Estimated by a model fitted to DFT

At the estimated r²SCAN+rVV10 level, Cs$_{2}$TeCl$_{6}$ (110) on Ba$_{3}$SiO$_{5}$ (112) shows a work of separation of 0.29 J/m².
According to estimated r²SCAN+rVV10, Ag (110) on ScRh$_{3}$ (110) has a work of separation of 3.54 J/m².
According to estimated r²SCAN+rVV10, TiSe (10$\bar{1}$0) on V$_{3}$Sn (100) has a work of separation of 2.06 J/m².
At the estimated r²SCAN+rVV10 level, ThRh$_{3}$ (100) on KMgH$_{3}$ (100) (remark: this method failed a lab check: work of separation) shows a work of separation of 1.24 J/m².